According to an ML model of a dielectric-dependent hybrid + SOC, the YInO₃/LaIn₀.₅Ga₀.₅O₃ heterojunction, coherently strained to (001)-oriented InScO₃ (remark: this method failed a lab check) has a valence band discontinuity ΔEv (positive if higher in the first layer) of 0.15 eV.
According to an ML model of a dielectric-dependent hybrid + SOC, the Na₀.₅K₀.₅TaO₃/CaTiO₃ heterojunction, coherently strained to (001)-oriented SrTiO₃ (remark: this method failed a lab check) has a valence band discontinuity ΔEv (positive if higher in the first layer) of -0.28 eV.
At the ML model of a dielectric-dependent hybrid + SOC level, the Y₀.₅La₀.₅ScO₃/LaLuO₃ heterojunction, coherently strained to (001)-oriented GdScO₃ (remark: this method failed a lab check) shows a valence band discontinuity ΔEv (positive if higher in the first layer) of -0.40 eV.
At the ML model of a dielectric-dependent hybrid + SOC level, Sr0.5Pb0.5ZrO3/BaZrO3 on SrZr0.5Hf0.5O3(001) (remark: this method failed a lab check) shows a valence band discontinuity ΔEv (positive if higher in the first layer) of 1.14 eV.
According to an ML model of a dielectric-dependent hybrid + SOC, the Sr₀.₅Ba₀.₅TiO₃/LaGaO₃ heterojunction, coherently strained to (001)-oriented SrTiO₃ (remark: this method failed a lab check) has a valence band discontinuity ΔEv (positive if higher in the first layer) of 0.43 eV.
At the ML model of a dielectric-dependent hybrid + SOC level, the BiScO₃/BaSn₀.₂₅Zr₀.₇₅O₃ heterojunction, coherently strained to (001)-oriented Sr₀.₅Pb₀.₅Zr₀.₂₅Hf₀.₇₅O₃ (remark: this method failed a lab check) shows a valence band discontinuity ΔEv (positive if higher in the first layer) of 1.10 eV.
At the ML model of a dielectric-dependent hybrid + SOC level, Ba0.5Ca0.5ZrO3/SrHf0.75Sn0.25O3 on Ba0.5Pb0.5Hf0.5Ti0.5O3(001) (remark: this method failed a lab check) shows a valence band discontinuity ΔEv (positive if higher in the first layer) of 0.12 eV.
According to an ML model of a dielectric-dependent hybrid + SOC, the Pb₀.₅Sr₀.₅HfO₃/LaScO₃ heterojunction, coherently strained to (001)-oriented PbTiO₃ (remark: this method failed a lab check) has a valence band discontinuity ΔEv (positive if higher in the first layer) of 0.77 eV.